Surrogate-model predictions

ML-predicted r2SCAN+rVV10 gives a film of SrNbO₃ (010) on BaNb₂O₆ (021) (remark: this method failed a lab check: work of separation) a work of separation of 1.4 J/m2. ML-predicted r2SCAN+rVV10 predicts that P6/mmm ZrB2(10-11) on P-3m1 TiS2(0001) (remark: this method failed a lab check: work of separation) has a work of separation of 1.7 J/m2. ML-predicted r2SCAN+rVV10 gives a film of Ni (100) on TiGa₃ (112) a work of separation of 4 J/m2. ML-predicted r2SCAN+rVV10 gives a film of Tl (0001) on Hf₅Ge₃ (101̄1) a work of separation of 1.8 J/m2. ML-predicted r2SCAN+rVV10 predicts that a film of Li₃Sb (100) on BP (110) has a work of separation of 1 J/m2. ML-predicted r2SCAN+rVV10 gives a film of Ti (101̄0) on TiGe₂ (111) a work of separation of 3.7 J/m2. ML-predicted r2SCAN+rVV10 gives P6/mmm VB2(10-11) on P6422 TaSi2(0001) a work of separation of 3.7 J/m2. ML-predicted r2SCAN+rVV10 gives R-3m Ba3Nb2O8(01-12) on P-4m2 AlInAs2(112) [zincblende (110)] a work of separation of 1.2 J/m2. ML-predicted r2SCAN+rVV10 predicts that Pnma PdGe(111) on R-3m RbLaO2(0001) (remark: this method failed a lab check: work of separation) has a work of separation of 0.5 J/m2. ML-predicted r2SCAN+rVV10 gives P63/mmc Dy(0001) on Pm-3m Ni3Si(110) a work of separation of 4.2 J/m2. ML-predicted r2SCAN+rVV10 gives a film of Pd₇Se₄ (010) on PdCu₃ (100) a work of separation of 2.5 J/m2. ML-predicted r2SCAN+rVV10 gives a TiN (001)/ZrSi (210) (FeB structure) stack (remark: this method has passed no lab check, and failed one on pairs that react) a work of separation of 1.7 J/m2. ML-predicted r2SCAN+rVV10 predicts that a CuZn (110)/TiN (110) (rock salt structure) stack (remark: this method has passed no lab check, and failed one on pairs that react) has a work of separation of 2.8 J/m2. ML-predicted r2SCAN+rVV10 predicts that I4/mmm SrGa4(103) on P63/mmc Ti2GaN(10-10) has a work of separation of 1.4 J/m2. ML-predicted r2SCAN+rVV10 gives a film of LuMg (110) on NbB₂ (101̄1) a work of separation of 3 J/m2. ML-predicted r2SCAN+rVV10 gives a CuZn (110)/Mo₂B (101) (CuAl2 structure) stack (remark: this method has passed no lab check, and failed one on pairs that react) a work of separation of 3.5 J/m2. ML-predicted r2SCAN+rVV10 gives a film of Ta (110) on LaNi₂ (111) a work of separation of 2.9 J/m2. ML-predicted r2SCAN+rVV10 predicts that a film of SiGe (110) on AgCuS (010) has a work of separation of 1.7 J/m2. ML-predicted r2SCAN+rVV10 gives P63/mmc Ti2AlC(0001) on P4/nmm ZrS(001) a work of separation of 3 J/m2. ML-predicted r2SCAN+rVV10 predicts that a film of YB₂ (112̄0) on MnAl (201) has a work of separation of 3 J/m2. ML-predicted r2SCAN+rVV10 gives a film of PtAl (111) on Bi (0001) a work of separation of 1.6 J/m2. ML-predicted r2SCAN+rVV10 gives a film of Y₂Ti₂O₇ (110) on SiO₂ (100) (I4̄2d) a work of separation of 1.8 J/m2. ML-predicted r2SCAN+rVV10 gives P-6m2 WC(10-10) on Pm-3m ScRh3(110) a work of separation of 4.7 J/m2. ML-predicted r2SCAN+rVV10 predicts that a film of SrPd₂ (110) on LaPt₂ (110) has a work of separation of 3.2 J/m2. ML-predicted r2SCAN+rVV10 predicts that a film of AlB2-type YSi₂ (112̄0) on Ti₅Se₄ (110) has a work of separation of 1.1 J/m2. ML-predicted r2SCAN+rVV10 predicts that Cmcm ZrGe2(001) on Pm-3m TmMg(100) has a work of separation of 2.7 J/m2. ML-predicted r2SCAN+rVV10 predicts that a film of TiRe (100) on RbErO₂ (101̄4) (remark: this method failed a lab check: work of separation) has a work of separation of 1.5 J/m2. ML-predicted r2SCAN+rVV10 predicts that a film of LaCuOSe (101) on ZnO (101̄0) has a work of separation of 1.1 J/m2. ML-predicted r2SCAN+rVV10 predicts that a film of Cu (110) on Cu₃Al (100) has a work of separation of 3 J/m2. ML-predicted r2SCAN+rVV10 gives a film of NbIr (101) on Ba₂TiO₄ (001) (remark: this method failed a lab check: work of separation) a work of separation of 1.3 J/m2. ML-predicted r2SCAN+rVV10 gives a film of V (100) on TlAgTe (001) (remark: this method failed a lab check: work of separation) a work of separation of 2 J/m2. ML-predicted r2SCAN+rVV10 gives a film of CaTe (100) on RbAlF₄ (001) a work of separation of 0.1 J/m2.